Rough figures, taken from calculations and perturbed at random.

The approximate r²SCAN unrelaxed interfacial separation energy per unit area for Co3In deposited on a-HfSiO4 (remark: a learned potential made the glass) is 0.76 J m⁻².
We consider Mg migration by the vacancy mechanism in SnO2 (P42/mnm, rutile, on Sn's site, paired with a vacancy of Sn, charge -6) (remark: r2SCAN's barrier changed by -0.51 eV from the smaller supercell to the larger, so it may not be converged in the cell's size; The guest and the vacancy have formal charges of one sign, so they may repel, and be kept together only by the definition; In r2SCAN a form with the empty site further from the guest, or the host further rearranged, lies up to 1.0 eV below the lowest compact form; In r2SCAN, at the lowest form, a mostly filled level lies 0.35 eV above the host's conduction edge, so with that method's gap the defect may not hold this charge there), for which the approximate r²SCAN energy of the highest saddle point for an impurity jump is about 1.8 eV.
Going by approximate r2SCAN+rVV10, the interfacial work of separation for Os(0001) bonded to β-gallia-structured Ga2O3(100) (remark: this method failed a lab check: a work of adhesion's change between two substrates) should be 0.67 J m⁻².
Here the interfacial work of separation for TaB2(0001)/PaN(111) is given by approximate r2SCAN+rVV10 as 4.45 J m⁻².
The table lists the approximate r²SCAN upper limit on E_mig for 3D diffusion for interstitial tin (Sn_i) diffusion in SiC (P63mc, 4H, neutral) (remark: r2SCAN's barrier changed by +0.55 eV from the smaller supercell to the larger, so it may not be converged in the cell's size) as about 3.0 eV.
Q: What is the approximate r²SCAN ΔEm for 3D migration for B migration by the interstitial mechanism in MgO (Fm-3m, rock-salt, charge +3)? A: about 2.8 eV.
Within approximate r²SCAN, the binding energy Eb for Be_Al⁻¹ + Li_Al⁻² -> (Be_Al–Li_Al)⁻³ (positive means attraction) for Be on Al's site next to Li on Al's site in wurtzite AlN (P63mc) comes to about -0.87 eV.
The table lists the approximate HSE binding energy Eb for neutral defects (positive means attraction) for a missing silicon atom neighboring a hydrogen interstitial defect in HfSiO4 (I41/amd) (remark: the host may rearrange around v_Si–H_i(0); v_Si(0) can rearrange into a lower defect; v_Si can rearrange into a lower defect) as 6.43 eV.
We report the approximate dielectric-dependent hybrid+SOC Ev(β-Al1.25Ga0.75O3) - Ev(β-Al0.25In0.25Ga1.5O3) for β-Al1.25Ga0.75O3/β-Al0.25In0.25Ga1.5O3 on β-Ga2O3(010) (remark: this method failed a lab check: barrier for holes) as -0.03 eV.
